Neural-network predictions (not first-principles results):

Compound; Method; Remark; Result
a-Y₂₄.₁Al₁₈.₃Mg₂.₂O₃₄.₉N₂₀.₅; ML-r²SCAN; a learned potential made the glass; predicted gap with tail states 2.82 eV
amorphous Si24Ge4Se72; ML-HSE06; a learned potential made the glass; predicted gap without tail states 2.73 eV